A fitted model's guesses (not calculations).

CaY₂Cu₆Ge₆ (I4mm, no. 107), neutral V_Ca defect, under calcium-rich conditions
functional: ML-r2SCAN meta-GGA
energy of formation: 3.38 eV

Ba16Te12Pt7Rh5 (P3m1), neutral Pt vacancy, Pt-rich
functional: ML-r2SCAN+rVV10
energy of formation: 0.26 eV

AgSr₂IrO₆ (I4/m, no. 87), neutral V_O defect, under oxygen-rich conditions
functional: ML-r2SCAN meta-GGA
energy of formation: 1.32 eV

K6Mg2Be5H8F12 (P-1), neutral F vacancy, F-rich
functional: ML-r2SCAN meta-GGA
energy of formation: 6.62 eV

Ba₁₆Ru₁₅O₄₈ (P1̄, no. 2), neutral V_O defect, under oxygen-rich conditions
functional: ML-r2SCAN meta-GGA
energy of formation: 2.63 eV

Na₃GaSiO₅ (Pna2₁, no. 33), neutral V_O defect, under oxygen-rich conditions
functional: ML-r2SCAN meta-GGA
energy of formation: 4.80 eV

Si₂OS₃ (R3̄, no. 148), neutral V_O defect, under oxygen-rich conditions
functional: ML-r2SCAN meta-GGA
energy of formation: 4.37 eV

Sr₂CuPdO₅ (Cmc2₁, no. 36), neutral V_O defect, under oxygen-rich conditions
functional: ML-DFT (PBEsol)
energy of formation: 1.37 eV

SnMn₂O₆ (P3̄1m, no. 162), neutral V_O defect, under oxygen-rich conditions
functional: ML-r2SCAN meta-GGA
energy of formation: 3.58 eV

Zn₂₅Te₂₀Se₃S₂ (I4̄m2, no. 119), neutral V_Zn defect, under zinc-rich conditions
functional: ML-r2SCAN+rVV10
energy of formation: 2.09 eV

Cu2AlO4 (C2/c), neutral O vacancy, O-rich
functional: ML-r2SCAN meta-GGA
energy of formation: 2.19 eV

Sr₃Si₂ (P4₃2₁2, no. 96), neutral V_Si defect, under silicon-rich conditions
functional: ML-r2SCAN meta-GGA
energy of formation: 1.91 eV

SbON (P21/c), neutral Sb vacancy, Sb-rich
functional: ML-r2SCAN meta-GGA
energy of formation: 4.03 eV

Ba₂In₂Sn₃ (C2/m, no. 12), neutral V_In defect, under indium-rich conditions
functional: ML-r2SCAN meta-GGA
energy of formation: 0.76 eV

YIn₃S₆ (R3, no. 146), neutral V_Y defect, under yttrium-rich conditions
functional: ML-r2SCAN meta-GGA
energy of formation: 8.64 eV

CuCdGeO₄ (P4₁22, no. 91), neutral V_Cd defect, under cadmium-rich conditions
functional: ML-r2SCAN meta-GGA
energy of formation: 4.34 eV

NaLiMnTe₂ (P3m1, no. 156), neutral V_Li defect, under lithium-rich conditions
functional: ML-r2SCAN+rVV10
energy of formation: 2.14 eV

YMoC2 (Pnma), neutral C vacancy, C-rich
functional: ML-r2SCAN meta-GGA
energy of formation: 0.20 eV

Ti₃CN (R3̄, no. 148), neutral V_N defect, under nitrogen-rich conditions
functional: ML-r2SCAN meta-GGA
energy of formation: 4.38 eV

LaPt₃Al₂ (P6/mmm, no. 191), neutral V_La defect, under lanthanum-rich conditions
functional: ML-r2SCAN meta-GGA
energy of formation: 3.49 eV

Ba₂Mo₆RhN₉ (I4/mmm, no. 139), neutral V_N defect, under nitrogen-rich conditions
functional: ML-r2SCAN+rVV10
energy of formation: 1.67 eV

InCoAs₂ (C2/c, no. 15), neutral V_Co defect, under cobalt-rich conditions
functional: ML-r2SCAN+rVV10
energy of formation: 0.94 eV

MnPd2 (P-3m1), neutral Pd vacancy, Pd-rich
functional: ML-r2SCAN meta-GGA
energy of formation: 1.48 eV

LiBaBiS3 (Pnma), neutral S vacancy, S-rich
functional: ML-HSE06 hybrid DFT
energy of formation: 2.31 eV